Estimated by a model fitted to DFT

We ran ML-estimated HSE06 on a nearest-neighbor pair of interstitial Fe and Lu at a Hf site in monoclinic HfO2 and found that its Fermi-level-dependent binding energy at the conduction band's bottom is -0.14 eV.
We ran ML-estimated HSE06 on substitutional In on the Si sublattice paired with P on the Si site in 4H-SiC and found that its binding energy of the complex formed via In_Si(-1) + P_Si(+1) → In_Si–P_Si(0) is 0.51 eV.